Neural-network predictions for possibly hypothetical materials (not first-principles results)

Q: What does ML-r²SCAN give for Ba2LaIrO6 (Fm-3m)?
A: The magnetic moment per atom is 0.204 μB per atom.

Task: estimate the ML-r²SCAN result for monoclinic Ba₂RuSr₈ (C2/m).
Answer: magnetic moment per atom 0.019 μB per atom